{"compound": "As22Sb29Ge18S31 glass", "method": "an ML model of a learned potential", "density [g/cm³]": 4.52}
{"compound": "Ge0.91Ti0.09O1.854N0.098 glass", "method": "an ML model of a learned potential", "density [g/cm³]": 3.30}
{"compound": "As26Ge13Te61 glass", "method": "an ML model of a learned potential", "density [g/cm³]": 5.28}
{"compound": "amorphous Mg66La27Al7 oxide", "method": "an ML model of a learned potential", "density [g/cm³]": 4.21}
{"compound": "As56Ge16S25Se3 glass", "method": "an ML model of a learned potential", "density [g/cm³]": 3.96}
{"compound": "Ge42Si4Sb5Se40Te9 glass", "method": "an ML model of a learned potential", "density [g/cm³]": 4.71}
{"compound": "amorphous Sb71La29 oxide", "method": "an ML model of a learned potential", "density [g/cm³]": 5.00}
{"compound": "35.9Ta2O5-59.2TeO2-4.9Al2O3 glass (mol%)", "method": "an ML model of a learned potential", "density [g/cm³]": 5.51}
{"compound": "41.5Al2O3-46.2SiO2-12.3Sc2O3 glass (mol%)", "method": "an ML model of a learned potential", "density [g/cm³]": 2.81}
{"compound": "Si0.34Sr0.34Al0.21La0.11O0.846N0.436 glass", "method": "an ML model of a learned potential", "density [g/cm³]": 3.93}
{"compound": "amorphous Mg64Si27Al9 oxide", "method": "an ML model of a learned potential", "density [g/cm³]": 2.80}
{"compound": "amorphous Ge44Al5Si4Se47", "method": "an ML model of a learned potential", "density [g/cm³]": 4.47}
{"compound": "amorphous Ge39Si15Sb3Te36As7", "method": "an ML model of a learned potential", "density [g/cm³]": 4.88}
{"compound": "Ge48Sb37S15 glass", "method": "an ML model of a learned potential", "density [g/cm³]": 5.09}
{"compound": "amorphous S49La29Ti22 oxynitride with 40% N", "method": "an ML model of a learned potential", "density [g/cm³]": 4.51}
{"compound": "Ge38Si35Se20S7 glass", "method": "an ML model of a learned potential", "density [g/cm³]": 3.97}
{"compound": "98SiO2-2Y2O3 glass (mol%)", "method": "an ML model of a learned potential", "density [g/cm³]": 2.28}
{"compound": "amorphous Si0.78Ta0.16Al0.06O1.81N0.16", "method": "an ML model of a learned potential", "density [g/cm³]": 3.12}
{"compound": "amorphous Al67Si20La13 oxide", "method": "an ML model of a learned potential", "density [g/cm³]": 3.34}
{"compound": "31.7Al2O3-23.3La2O3-33.3SiO2-11.7Sc2O3 glass (mol%)", "method": "an ML model of a learned potential", "density [g/cm³]": 4.07}
{"compound": "As17S71Sb12 glass", "method": "an ML model of a learned potential", "density [g/cm³]": 3.08}
{"compound": "amorphous Mg44Al36Ta13Si7 oxide", "method": "an ML model of a learned potential", "density [g/cm³]": 3.91}
{"compound": "As36Si6Se34Te24 glass", "method": "an ML model of a learned potential", "density [g/cm³]": 4.49}
{"compound": "44.2MgO-39.5SiO2-9.9Al2O3-6.4Ta2O5 glass (mol%)", "method": "an ML model of a learned potential", "density [g/cm³]": 3.45}
{"compound": "Si0.44Ti0.34Sc0.22O0.945N0.63 glass", "method": "an ML model of a learned potential", "density [g/cm³]": 3.51}
{"compound": "Si0.57Ta0.43O1.694N0.347 glass", "method": "an ML model of a learned potential", "density [g/cm³]": 4.53}
{"compound": "Si0.85Al0.15O0.962N0.642 glass", "method": "an ML model of a learned potential", "density [g/cm³]": 2.68}
{"compound": "Al0.56Si0.44O1.522N0.132 glass", "method": "an ML model of a learned potential", "density [g/cm³]": 2.64}
{"compound": "Si0.57La0.37Ta0.06O1.532N0.209 glass", "method": "an ML model of a learned potential", "density [g/cm³]": 4.44}
{"compound": "Ti0.61Si0.39O1.53N0.313 glass", "method": "an ML model of a learned potential", "density [g/cm³]": 3.48}
{"compound": "amorphous Ta79Si21 oxynitride with 13% N", "method": "an ML model of a learned potential", "density [g/cm³]": 5.94}
{"compound": "amorphous Al54Mg34As12 oxide", "method": "an ML model of a learned potential", "density [g/cm³]": 3.04}